A machine-learned model estimated all of the following values to approximate the stated functional; they are not calculations or measurements. Some random noise has been added.

Checked the estimated r²SCAN segregation energy per atom (most stable interface position minus a position inside the semiconductor) for an interstitial Cu atom at the Si(110) face beneath a layer of RhSi (FeSi type) (remark: an idealized interface) and got -1.9 eV.
Estimated HSE puts the stepwise interstitial binding energy for Li at an interstitial site bound to a cluster of three B substituted next to a vacancy in diamond cubic Si (Fd-3m) (remark: all defects neutral) at 1.99 eV.
For an interface between CuGa$_{2}$ and Ge(111) containing a substitutional S atom (remark: an idealized interface), the interface segregation energy (referenced to the dopant inside the semiconductor, negative if the best interface site attracts it) expected from estimated r²SCAN is -1.8 eV.
In the case of interstitial H at the plane of contact between NiGe (MnP type) and Si(111) (remark: an idealized interface), the segregation energy per atom (most stable interface position minus a position inside the semiconductor) from estimated r²SCAN is -0.84 eV.
For reference, the estimated HSE binding energy of the added interstitial for the Au interstitial attached to the vacancy-dopant cluster Mg3V in diamond cubic Si (remark: all defects neutral) is 3.7 eV.
